Approximate values: calculated results with some random noise added.

Estimated Em in the (0 0 1) plane for F migration by the interstitial mechanism in SnO (P4/nmm, tetragonal, charge -1) (approximate HSE06): 0.0 eV.
Here the electron SBH shift for Sb substituting for Ge in the amorphous Ti0.50(Si,Ge)0.50 contact film on Si0.5Ge0.5 (site 4 with 1 Ti, 3 Ge and 1 Si neighbors, wide sample 8) is given by approximate HSE06 + SOC as -0.19 eV.
In this work, the energy barrier for three-dimensional migration for interstitial Fe (Fe(i)) diffusion in diamond-cubic silicon (charge state +1, unpaired electrons: 3) (remark: The lowest form's or the saddle's largest moves, in the smaller cell and then in HSE06, add up to over 0.8 Å, so HSE06's value is less sure) at the approximate r²SCAN level is about 0.17 eV.
The short answer is that the approximate HSE06 metastable (-5/-6) thermodynamic transition level above the valence band edge for an oxygen–hafnium divacancy (v(O)–v(Hf)) in HZO (#7, ordered mixed crystal) (remark: v_Hf–v_O(-6) may not be converged) is about 5.66 eV.
In this work, the valence band offset ΔEv (positive if lower in P2O5) for F-43m TiPtGe(110) on Pnma P2O5(100) at the approximate r2SCAN+rVV10 with HSE06 band edges level is about 7.00 eV.
Within the approximate r²SCAN approximation, the migration energy barrier along the [0 0 1] direction for interstitial In (In(i)) diffusion in polar orthorhombic hafnium oxide (charge state +3) (remark: r2SCAN's barrier changed by +0.53 eV from the smaller supercell to the larger, so it may not be converged in the cell's size) takes the value about 1.9 eV.
Q: What is the approximate HSE06 + SOC valence band offset ΔEv (positive if lower in GaAs0.0625P0.9375) for Al0.8125Ga0.1875P/GaAs0.0625P0.9375 on GaP(001)? A: -0.7 eV.
Approximate HSE06 predicts the migration energy barrier along the [0 0 1] direction for interstitial B (B(i)) diffusion in monoclinic zirconia (charge state +3) to be about 0.78 eV.
At the approximate r²SCAN level, the binding energy Eb for (Ge(Si)-Fe(i))⁰ from Ge(Si)⁰ + Fe(i)⁰ (positive means attraction) for the Fe-Ge pair (Fe(i)–Ge(Si)) in silicon-I is 0.1 eV.
Estimated unrelaxed W_sep for CaPt on amorphous HfO2 (remark: a learned potential made the glass) (approximate r²SCAN): about 2.2 J/m^2.
Evaluating the binding energy Eb for (Sc(Si)-v(Si))⁻⁴ from Sc(Si)⁻¹ + v(Si)⁻³ (positive means attraction) for the vacancy-Sc pair (v(Si)–Sc(Si)) in 4H-silicon carbide (remark: Sc_Si–v_Si(-4) may not be converged; Sc_Si–v_Si can rearrange into a lower defect; v_Si can rearrange into a lower defect) with approximate HSE06 gives -0.46 eV.
In approximate HSE06 (Ansatz, unrelaxed), the segregation energy relative to the bulk associated with the Si0.5Ge0.5/amorphous Ni0.50(Si,Ge)0.50 interface (sample 1) with Ga in place of Si at site 2 of layer 2 (neighboring atoms: 2 Ge and 2 Si) is about 0.02 eV.
If you need the conduction band offset ΔEc (positive if lower in PtSe2) for a vertical W0.5Mo0.5Se2/PtSe2 heterostructure of monolayers, approximate r2SCAN+rVV10 with HSE06 band edges gives about 0.5 eV.
If approximate HSE06 + SOC is used for Hg0.3125Mg0.6875Se/Al0.25Ga0.75Sb on CdSe(110) (remark: this method failed a lab check: barrier for electrons), the resulting conduction band offset ΔEc (positive if lower in Hg0.3125Mg0.6875Se) is about 0.7 eV.
The valence band offset ΔEv (positive if lower in SnSe) for SnSe on MoSeS (remark: this method failed a lab check: barrier for holes), according to approximate r2SCAN+rVV10 with HSE06 band edges, is -1.4 eV.
Q: What is the approximate r²SCAN lowest calculated energy vs. the NN pair (charge 0, separation 5.45 Å) for the Sn-C pair (Sn(Si)–C(Si)) in diamond cubic silicon? A: 0.11 eV.
The approximate r²SCAN functional places the segregation energy relative to bulk silicon for interstitial Na at the Si0.5Ge0.5/Si(111) interface (at a coverage of 1.95 × 10¹⁴ atoms cm⁻²) (remark: the alloy is an ordered stand-in) at -0.26 eV.
